Estimates for ideal, clean interfaces

{"formula": "CaAg (010) [Cmcm] on an IrO2 (101) [P42/mnm] substrate", "xc": "surrogate r2SCAN+rVV10", "work of separation per unit area [J/m^2]": 2.5}
{"formula": "TaP (103) [I41md] on a NiSi2 (110) [Fm-3m] substrate", "xc": "surrogate r2SCAN+rVV10", "work of separation per unit area [J/m^2]": 1.8}
{"formula": "B13C2 (0001) [R-3m] on a SrAg5 (11-21) [P6/mmm] substrate", "xc": "surrogate r2SCAN+rVV10", "work of separation per unit area [J/m^2]": 2.4}
{"formula": "GaSb (110) [F-43m] on a BN (110) [F-43m] substrate", "xc": "surrogate r2SCAN+rVV10", "work of separation per unit area [J/m^2]": 0.3}
{"formula": "Ti2AlN (0001) [P63/mmc] on a Cr3C (010) [Pnma] substrate", "xc": "surrogate r2SCAN+rVV10", "work of separation per unit area [J/m^2]": 5.9}
{"formula": "CaSnO3 (010) [Pnma] on a RbO (001) [Immm] substrate", "xc": "surrogate r2SCAN+rVV10", "work of separation per unit area [J/m^2]": 0.5}
{"formula": "V6Si5 (011) [Ibam] on a TiRu (110) [Pm-3m] substrate", "xc": "surrogate r2SCAN+rVV10", "work of separation per unit area [J/m^2]": 4}
{"formula": "R-3m LiPb(10-11) on C2/c Y2GeO5(20-1)", "xc": "surrogate r2SCAN+rVV10", "remark": "this method failed a lab check: work of separation", "work of separation per unit area [J/m^2]": 1}
{"formula": "NiAl (110) on top of thortveitite-structured Y2Si2O7 (111)", "xc": "surrogate r2SCAN+rVV10", "remark": "this method failed a lab check: a work of adhesion's change between two substrates", "interface separation energy [J/m^2]": 0.9}
{"formula": "Ta2Si (112) [I4/mcm] on a CoSn2 (101) [I4/mcm] substrate", "xc": "surrogate r2SCAN+rVV10", "work of separation per unit area [J/m^2]": 2.8}
{"formula": "Ta (110) on top of rock salt-structured KCl (001)", "xc": "surrogate r2SCAN+rVV10", "remark": "this method failed a lab check: a work of adhesion's change between two substrates", "interface separation energy [J/m^2]": 0.4}
{"formula": "Nb2O5 (001) [C2/c] on a Li2AgSb (110) [F-43m] substrate", "xc": "surrogate r2SCAN+rVV10", "work of separation per unit area [J/m^2]": 1.5}
{"formula": "Ag (100) [Fm-3m] on a LaLuO3 (100) [Pnma] substrate", "xc": "surrogate r2SCAN+rVV10", "remark": "this method failed a lab check: work of separation", "work of separation per unit area [J/m^2]": 1}
{"formula": "Ti2AlC (0001) [P63/mmc] on a NaHF2 (01-12) [R-3m] substrate", "xc": "surrogate r2SCAN+rVV10", "remark": "this method failed a lab check: work of separation", "work of separation per unit area [J/m^2]": 1.4}
{"formula": "TmTl (100) [Pm-3m] on a ZrMo2 (100) [Fd-3m] substrate", "xc": "surrogate r2SCAN+rVV10", "work of separation per unit area [J/m^2]": 3.5}
{"formula": "Pt (100) [Fm-3m] on a FeSe2 (001) [Pnnm] substrate", "xc": "surrogate r2SCAN+rVV10", "remark": "this method failed a lab check: work of separation", "work of separation per unit area [J/m^2]": 2.7}
{"formula": "SiC2N4 (110) [Pn-3m] on a SnO2 (100) [P42/mnm] substrate", "xc": "surrogate r2SCAN+rVV10", "work of separation per unit area [J/m^2]": 0.4}
{"formula": "Li (110) [Im-3m] on a Pt2Ge3 (100) [Pnma] substrate", "xc": "surrogate r2SCAN+rVV10", "work of separation per unit area [J/m^2]": 2.4}
{"formula": "ZnSnAs2 (110) [I-42d] on a CuAlO2 (01-12) [R-3m] substrate", "xc": "surrogate r2SCAN+rVV10", "work of separation per unit area [J/m^2]": 0.7}
{"formula": "TaC (100) [Fm-3m] on a TiSe2 (0001) [P-3m1] substrate", "xc": "surrogate r2SCAN+rVV10", "work of separation per unit area [J/m^2]": 1.1}
{"formula": "R-3 Pd20Te7(01-12) on Fm-3m Al(100)", "xc": "surrogate r2SCAN+rVV10", "work of separation per unit area [J/m^2]": 3.2}
{"formula": "SrO2 (001) [I4/mmm] on an AlAs (100) [F-43m] substrate", "xc": "surrogate r2SCAN+rVV10", "work of separation per unit area [J/m^2]": 1.4}
{"formula": "Al (111) on top of anti-anatase-structured Mo2N (001)", "xc": "surrogate r2SCAN+rVV10", "remark": "this method has passed no lab check, and failed one on pairs that react", "interface separation energy [J/m^2]": 2.9}
{"formula": "HfN (100) [Fm-3m] on an AgYTe2 (001) [P-421m] substrate", "xc": "surrogate r2SCAN+rVV10", "remark": "this method failed a lab check: work of separation", "work of separation per unit area [J/m^2]": 0.9}
{"formula": "Al3Sc (111) on top of rock salt-structured LiF (001)", "xc": "surrogate r2SCAN+rVV10", "remark": "this method failed a lab check: a work of adhesion's change between two substrates", "interface separation energy [J/m^2]": 0.4}
{"formula": "LaTe (100) [Fm-3m] on a Ca4As2O (001) [I4/mmm] substrate", "xc": "surrogate r2SCAN+rVV10", "remark": "this method failed a lab check: work of separation", "work of separation per unit area [J/m^2]": 1.2}
{"formula": "CuS2 (110) [Pa-3] on an Al (110) [Fm-3m] substrate", "xc": "surrogate r2SCAN+rVV10", "work of separation per unit area [J/m^2]": 2.6}
{"formula": "ZrRh3 (100) [Pm-3m] on an Ir (111) [Fm-3m] substrate", "xc": "surrogate r2SCAN+rVV10", "work of separation per unit area [J/m^2]": 5.1}
{"formula": "R-3m RbLaSe2(0001) on R-3m Ca2AsI(0001)", "xc": "surrogate r2SCAN+rVV10", "work of separation per unit area [J/m^2]": 0.2}
{"formula": "Sc3InN (100) [Pm-3m] on a Ti2C (111) [Fd-3m] substrate", "xc": "surrogate r2SCAN+rVV10", "work of separation per unit area [J/m^2]": 3.2}
{"formula": "TaSi2 (0001) [P6422] on a CdS (100) [F-43m] substrate", "xc": "surrogate r2SCAN+rVV10", "remark": "this method failed a lab check: work of separation", "work of separation per unit area [J/m^2]": 1.8}
{"formula": "PtTe (0001) [R-3m] on a Co2FeAl (100) [Fm-3m] substrate", "xc": "surrogate r2SCAN+rVV10", "work of separation per unit area [J/m^2]": 2.2}